formula	method	remark	work of interfacial separation [J m-2]
CaSb2O6 (11-20) [P-31m] on a Ni (111) [Fm-3m] substrate	ML-r²SCAN+rVV10	this method failed a lab check	2.35
Ca (111) [Fm-3m] on a CuAlTe2 (001) [I-42d] substrate	ML-r²SCAN+rVV10	this method failed a lab check	2.00
Fm-3m TaC(100) on P63/mmc InSe(0001)	ML-r²SCAN+rVV10	this method failed a lab check	0.53
I41/amd YSi2(001) on F-43m GaN(100)	ML-r²SCAN+rVV10	this method failed a lab check	4.26